crystal & space group & system & functional & remark & result \\
\hline
ZnSO4·H2O & C2/c & - & ML-r2SCAN+rVV10, averaged at 300 K & - & mean hole mass 2.81 mₑ \\
cubic Br6 Rb2 Sb1 & #225 & - & ML-r2SCAN+rVV10 & - & formation energy -1.27 eV per atom \\
O in the Ag matrix (T = 550 K) & - & - & ML-DFT (r2SCAN) & - & free energy of segregation to grain boundaries -0.37 eV \\
V in the Ni matrix (T = 900 K) & - & - & ML-DFT (r2SCAN) & - & free energy of segregation to grain boundaries -0.18 eV \\
triclinic Ag1 Ni1 O4 P1 & #2 & calculated at 300 K & ML-r2SCAN+U & - & isotopically pure lattice thermal conductivity 1.80 W/(m K) \\
interface of β-Al$_{0.25}$In$_{0.5}$Ga$_{1.25}$O$_3$ with β-Al$_{1.25}$In$_{0.5}$Ga$_{0.25}$O$_3$ (substrate: β-Ga$_2$O$_3$(001)) & - & - & an ML model of a dielectric-dependent hybrid with spin–orbit coupling & this method failed a lab check & electron barrier from the first layer into the second 0.63 eV \\
amorphous HfO$_2$–SiO$_2$–TiO$_2$–ZrO$_2$ (68 mol% HfO$_2$, 14 mol% SiO$_2$, 10 mol% TiO$_2$, 8 mol% ZrO$_2$) & - & - & ML-r2SCAN+rVV10 & a learned potential made the glass & density 7.63 g/cm³ \\
rhombohedral Be1 O3 Zr1 & #167 & - & ML-DFT (r2SCAN) & - & formation energy -3.29 eV per atom \\